Neural-network predictions

ML-r2SCAN+rVV10 predicts that amorphous Te-Se-In-Ge (29 at.% Se, 19 at.% In and 8 at.% Ge, balance Te) (remark: a learned potential made the glass) has a modulus of elasticity of 23.1 GPa.
ML-DFT (r2SCAN) gives the (051) LaAl4V12Au3 surface (space group #25) a workfunction of 3.84 eV.
ML-r2SCAN+rVV10 with HSE06 band edges gives Ni(001) on PbO(001) (litharge structure) a barrier height ΦBn of 0.73 eV.
ML-hybrid DFT (HSE06) gives La3Sc3Sb4P2 (space group #189) a predicted band-gap energy of 0.00 eV.